NaLi2Ga2O6B [Cmc2_1, #36] / ML-r2SCAN+rVV10 / effective mass of a hole (m*h) 8.5 m0
Ac2PbAt2 [R-3m] / ML-r2SCAN+rVV10 / effective mass of a hole (m*h) 1.24 m0
TiGeRuO6 [Cm, #8] / ML-HSE06+SOC / effective mass of a hole (m*h) 2.33 m0
RbNaGeF6 [P312] / ML-DFT-r2SCAN / effective mass of a hole (m*h) 40 m0